Estimates, from a fitted model

For each compound: ML-estimated thermal conductivity k [W/m·K]; ML-estimated formation enthalpy [eV/atom]
monoclinic Ta2Te6Pd (#12): 4.31, -0.39
LaTaTeO6: 1.71, -2.7
Ag0.5Cu1.55Mn0.98Sn0.99Se4: 1.20, -0.45
LaNi3Se6: 2.93, -0.77
Cu3NbS3.94Se0.06: 3.84, -0.71
hexagonal In0.9B0.1N (#186): 18.1, -0.14
CsLiTe: 0.94, -1.2
Ce3Pt4Ge4: 2.91, -1.0